magnesium gallium sulfide [I-4, tetragonal] by ML-r²SCAN, quasi-harmonic to first order → average linear CTE at room temperature (r2SCAN) 7 ppm/K
amorphous Bi49Hf20Zr18Ge13 oxide by ML-r²SCAN+rVV10 (remark: a learned potential made the glass) → formation energy -2.3 eV/atom
Ga2SiO5 [Pnma], interstitial Si by ML-DD-RSH-CAM (remark: further charges may be stable) → donor level (+1/0) above E_v 6.0 eV
KAg3TiTe4 (potassium silver titanium telluride) [P-43m, cubic] by ML-r²SCAN+rVV10 → ΔE_f -0.5 eV/atom
Al0.9Si0.1O1.33N0.15/ML MoS2 insulator-semiconductor interface by ML-r²SCAN with hybrid band edges (remark: a learned potential made the glass; this method failed a lab check) → conduction band step from MoS2 to Al0.9Si0.1O1.33N0.15 2.2 eV
trigonal Co2AlSi2(01-11) on a wurtzite-stannite Cu2HgSiSe4(010) substrate by ML-r²SCAN+rVV10 with HSE06 band edges (remark: this method failed a lab check) → Schottky barrier height for electrons 0.1 eV
amorphous Zr23.4Ti6.8La3.7O66 by ML-r2SCAN (remark: a learned potential made the glass) → total dielectric constant (electronic + ionic) 25
K6Ni6NO9 [P21/m, monoclinic] by ML-r2SCAN → ε_∞ (r2SCAN) 4.5
Co3Be2P2 (cobalt beryllium phosphide) [F-43m, cubic], (111) facet by ML-r²SCAN+rVV10 → work function Φ 4.7 eV
NaSbO3/Ba0.5Sr0.5Zr0.25Hf0.75O3 on LSAT(001) by an ML model of a dielectric-dependent hybrid + SOC (remark: this method failed a lab check) → conduction band step from NaSbO3 to Ba0.5Sr0.5Zr0.25Hf0.75O3 2.8 eV
amorphous Ge5Y3S54Te38 by ML-r²SCAN+rVV10 (remark: a learned potential made the glass) → formation energy 0.0 eV/atom
intermetallic La5Mg4Ga [P4/mmm, tetragonal], (Mg_Ga + Ga_Mg) defect complex, charge: 0 by ML-r2SCAN → defect formation energy E_form of a closely spaced antisite pair 0.0 eV
Cs2NaBAs2 [Ibam, orthorhombic] by ML-r²SCAN+rVV10 → estimated band gap 1.6 eV
amorphous Ti21.3Ta9.2Hf1.3O68.2 by ML-r²SCAN+rVV10 (remark: a learned potential made the glass) → elastic modulus 111 GPa
In0.3125Al0.125Ga0.5625As0.25P0.75/InxGa1−xP (x = 0.375) heterojunction grown on GaAs(001) by ML-HSE06 + SOC (remark: this method failed a lab check) → conduction band step from In0.3125Al0.125Ga0.5625As0.25P0.75 to In0.375Ga0.625P 0.0 eV
manganic carbonate [P-1, triclinic] by ML-r²SCAN+U → ΔE_f -1.6 eV/atom
PbTb2Se4 (lead terbium selenide) [P2/m, monoclinic] by ML-r²SCAN+rVV10 → modulus of rigidity 29 GPa
neodymium indium oxide perovskite by ML-r²SCAN+rVV10 → modulus of rigidity 67 GPa
Mo-terminated MoB2(0001) (rhombohedral MoB2 type) with a Ce(001) overlayer by ML-r²SCAN+rVV10 (remark: this method failed a lab check) → work of separation W_sep 3.5 J/m²
KNbO3/SrSnxTi1−xO3 (x = 0.25) heterojunction grown on SrTiO3(001) by an ML model of a dielectric-dependent hybrid + SOC (remark: this method failed a lab check) → valence band step from SrSn0.25Ti0.75O3 to KNbO3 0.0 eV
Rh2P on c-BN(110) by ML-r²SCAN with HSE06 band edges (remark: this method failed a lab check) → Schottky barrier height for electrons 2.9 eV
intermetallic Ca3Fe [Amm2, orthorhombic] by ML-r2SCAN → estimated band gap 0.0 eV
Ba2SrWO6 [Pmm2] by ML-HSE06 → electronic part of the relative permittivity (ε_el) 3.8
LaLuN2(010) (Pmc21) [wurtzite (10-10)] on tetragonal InGaP2(100) [zincblende (110)], fit 3 by ML-r²SCAN+rVV10 (remark: this method failed a lab check) → work of separation W_sep 1.4 J/m²
Ti-terminated Ti3SiC2(0001) (312 MAX type) with a TiN(001) overlayer by ML-r²SCAN+rVV10 (remark: this method failed a lab check) → work of separation W_sep 2.9 J/m²
Sr6GeN8 [Fm-3m, cubic], neutral Sr vacancy (V_Sr), Sr-rich limit by ML-r2SCAN → formation energy E_f 3.1 eV
Hf5B4 (hafnium boride) [I4/m, tetragonal] by ML-r2SCAN → ΔE_f -0.7 eV/atom
Si0.5625Ge0.4375/Si0.3125Ge0.6875 on GaAs0.625P0.375(001) by ML-HSE06 + SOC (remark: this method failed a lab check) → conduction band step from Si0.5625Ge0.4375 to Si0.3125Ge0.6875 0.2 eV
ML BiOBr on a Bi(0001) electrode by ML-r²SCAN+rVV10 with HSE06 band edges (remark: this method failed a lab check) → Schottky barrier height for electrons -0.3 eV
crystalline Hf3AlC4 electrode on Al2O3 by ML-r2SCAN (remark: a learned potential made the glass) → work of separation W_sep without relaxation 3.0 J/m²
PdAs2/β-Ga2O3(010) metal-semiconductor junction by ML-r2SCAN → specific interface energy γ_i 1.9 J/m²
intermetallic Pd8Ni2Al [C2/m, monoclinic] by ML-r2SCAN → intraband plasma frequency 4.0 eV